Estimated by a model fitted to DFT

4H-SiC, C-vacancy-assisted migration of C-site I, 1+ charge state by estimated DFT-HSE06 → migration barrier 5.14 eV